Approximate values from a learned model (not first-principles results)

Ba$_{2}$Mg$_{2}$Zn$_{3}$Te$_{2}$Pt (space group P4/mmm); ML-r²SCAN; estimated band gap: 0.00 eV
CaTi$_{4}$N$_{6}$ (space group Cmcm); ML-r²SCAN; hole effective mass: 1.01 m₀
KNa2Y3Hg4 (space group P4/nmm); ML-r2SCAN+rVV10, quasi-harmonic to first order; direction-averaged linear expansion coefficient α$_{L}$(300 K) computed with the r2SCAN functional: 24.0 ppm/K
Hg$_{0.1875}$Cd$_{0.8125}$S/InAs heterostructure, (001) orientation, at the in-plane lattice constant of GaSb; ML-HSE06 + SOC (remark: this method failed a lab check); VBM of Hg$_{0.1875}$Cd$_{0.8125}$S relative to InAs: -0.96 eV
Cs$_{2}$Pd$_{3}$SO (space group Pmma); ML-r²SCAN; ρ(300 K): 54 μΩ·cm
amorphous Zr92Mo8 oxide; ML-r2SCAN+rVV10 (remark: a learned potential made the glass); Young's modulus: 132 GPa
RbPtPaTe3 (space group Cmcm), (023) surface; ML-r2SCAN+rVV10; ionization energy: 4.15 eV
InAs/In$_{0.75}$Al$_{0.25}$P heterostructure, (001) orientation, at the in-plane lattice constant of InP; ML-HSE06 + SOC (remark: this method failed a lab check); VBM of InAs relative to In$_{0.75}$Al$_{0.25}$P: 0.63 eV
C40H24N6O8Zn2 (space group P-1); ML-r2SCAN+rVV10; compression modulus: 17.9 GPa
amorphous Ge48Si10Se30S12; ML-HSE06 (remark: a learned potential made the glass); estimated bandgap energy with band tails omitted: 1.75 eV
TaOF$_{3}$ (space group P4$_{2}$/mnm); ML-HSE06; estimated band gap: 5.41 eV
AlAs$_{0.9375}$P$_{0.0625}$/Al$_{0.5625}$Ga$_{0.4375}$P heterostructure, (110) orientation, at the in-plane lattice constant of In$_{0.25}$Ga$_{0.75}$As; ML-HSE06 + SOC (remark: this method failed a lab check); CBM of Al$_{0.5625}$Ga$_{0.4375}$P relative to AlAs$_{0.9375}$P$_{0.0625}$: -0.21 eV